Machine-learning estimates, not calculations

CuPd(110)–YTaO4(−111) interface
functional: estimated r2SCAN+rVV10
remark: this method failed a lab check: a work of adhesion's change between two substrates
interface separation energy: 0.96 J/m2

full-Heusler Co2FeAl(100)/cubic Ir(110) interface
functional: estimated r2SCAN+rVV10
work of separation per unit area: 5.17 J/m2

C2/m Pt3Si(11-1) on I4/mcm TiSb2(112)
functional: estimated r2SCAN+rVV10
work of separation per unit area: 2.59 J/m2

cubic PtSn2(111)/hexagonal CdS(10-10) interface
functional: estimated r2SCAN+rVV10
remark: this method failed a lab check: work of separation
work of separation per unit area: 0.64 J/m2